# Machine-learning estimates (not first-principles results)

monoclinic ordered Ga1.75Al0.25Se5 (Cm, no. 8), neutral V_{Se} defect, Se-rich growth conditions
functional: ML-r2SCAN
formation energy: 0.62 eV

cubic NaSrSnSe (sodium strontium tin selenide) (F-43m, no. 216), neutral V_{Sn} defect, Sn-rich growth conditions
functional: ML-r2SCAN
formation energy: 0.53 eV

cubic Ga2Mn12N4PtZn (Fm-3m, no. 225), neutral V_{N} defect, N-rich growth conditions
functional: ML-r2SCAN
formation energy: 1.50 eV

rhombohedral AsLi4O12Ta3 (R3, no. 146), neutral V_{O} defect, O-rich growth conditions
functional: ML-r2SCAN
formation energy: 3.39 eV

monoclinic Ti2Ta2O9 (titanium tantalum oxide) (Cm, no. 8), neutral V_{Ta} defect, Ta-rich growth conditions
functional: ML-r2SCAN
formation energy: 14.62 eV

monoclinic O3RbReS (P21/c, no. 14), neutral V_{S} defect, S-rich growth conditions
functional: ML-r2SCAN
formation energy: 2.13 eV

La21Zr7Pd4N32 (P3), neutral N vacancy, N-rich
functional: ML-r2SCAN
formation energy: 0.02 eV

monoclinic FIn2Te3 (P21/m, no. 11), neutral V_{Te} defect, Te-rich growth conditions
functional: ML-r2SCAN
formation energy: 0.72 eV

AuIn2 (Fm-3m), neutral Au vacancy, Au-rich
functional: ML-r2SCAN
formation energy: 1.22 eV

orthorhombic O3SrZr (Pnma, no. 62), neutral V_{Zr} defect, Zr-rich growth conditions
functional: ML-r2SCAN
formation energy: 16.33 eV

monoclinic V4Mo2O13 (vanadium molybdenum oxide) (C2/m, no. 12), neutral v_{O} defect, O-rich growth conditions
functional: ML-r2SCAN+U
formation energy: 2.91 eV

monoclinic As6K6La2Pd15Y (Cm, no. 8), neutral V_{Pd} defect, Pd-rich growth conditions
functional: ML-r2SCAN
formation energy: 0.43 eV

cubic Rb3TlF4 (rubidium thallium fluoride) (Pm-3m, no. 221), neutral V_{F} defect, F-rich growth conditions
functional: ML-r2SCAN
formation energy: 5.80 eV

HfTi2Nb3 (Pm-3), neutral Hf vacancy, Hf-rich
functional: ML-r2SCAN
formation energy: 3.01 eV

orthorhombic O7Si2SrZn2 (Cmcm, no. 63), neutral V_{Zn} defect, Zn-rich growth conditions
functional: ML-r2SCAN
formation energy: 7.20 eV

monoclinic intermetallic Sc8Cu3AgPd7 (P21, no. 4), neutral V_{Cu} defect, Cu-rich growth conditions
functional: ML-r2SCAN
formation energy: 0.88 eV

tetragonal N2NiP (I-42d, no. 122), neutral V_{Ni} defect, Ni-rich growth conditions
functional: ML-r2SCAN
formation energy: 0.82 eV

rhombohedral Rb5AgSb2 (rubidium silver antimonide) (R3m, no. 160), neutral V_{Ag} defect, Ag-rich growth conditions
functional: ML-r2SCAN
formation energy: 0.90 eV

monoclinic MgW2O6 (magnesium tungsten oxide) (P21/c, no. 14), neutral V_{O} defect, O-rich growth conditions
functional: ML-r2SCAN
formation energy: 5.39 eV

cubic ordered Ga0.875In0.125P (F-43m, no. 216), neutral V_{Ga} defect, Ga-rich growth conditions
functional: ML-r2SCAN
formation energy: 4.59 eV

orthorhombic TiOsSi (titanium osmium silicide) (Pnma, no. 62), neutral V_{Os} defect, Os-rich growth conditions
functional: ML-r2SCAN
formation energy: 2.17 eV

triclinic Y3Sc4Ta6O19 (yttrium scandium tantalum oxide) (P-1, no. 2), neutral V_{Sc} defect, Sc-rich growth conditions
functional: ML-r2SCAN
formation energy: 3.34 eV

perovskite CaO3Os, neutral V_{Ca} defect, Ca-rich growth conditions
functional: ML-r2SCAN
formation energy: 5.75 eV

Zr9O2N4 (P-3c1), neutral O vacancy, O-rich
functional: ML-r2SCAN
formation energy: 5.64 eV

orthorhombic SrSnO3 (strontium tin oxide) (Pnma, no. 62), neutral V_{Sn} defect, Sn-rich growth conditions
functional: ML-r2SCAN
formation energy: 10.87 eV

tetragonal intermetallic Zr8In (I4/mmm, no. 139), neutral V_{Zr} defect, Zr-rich growth conditions
functional: ML-r2SCAN
formation energy: 1.66 eV

triclinic GeN4Sr4 (P-1, no. 2), neutral V_{N} defect, N-rich growth conditions
functional: ML-r2SCAN
formation energy: 1.70 eV

trigonal B4C4Ta7 (P-3c1, no. 165), neutral V_{C} defect, C-rich growth conditions
functional: ML-r2SCAN
formation energy: 1.02 eV

tetragonal intermetallic GdMnBi2 (P4/nmm, no. 129), neutral V_{Mn} defect, Mn-rich growth conditions
functional: ML-r2SCAN
formation energy: 0.25 eV

cubic intermetallic Mg7Pd5Pt12 (P-43m, no. 215), neutral V_{Pd} defect, Pd-rich growth conditions
functional: ML-r2SCAN
formation energy: 0.75 eV

cubic intermetallic SrIrZn2 (Fm-3m, no. 225), neutral V_{Sr} defect, Sr-rich growth conditions
functional: ML-r2SCAN
formation energy: 0.89 eV

hexagonal Ba2ZnNiO5 (barium zinc nickel oxide) (P-6m2, no. 187), neutral V_{O} defect, O-rich growth conditions
functional: ML-r2SCAN
formation energy: 1.19 eV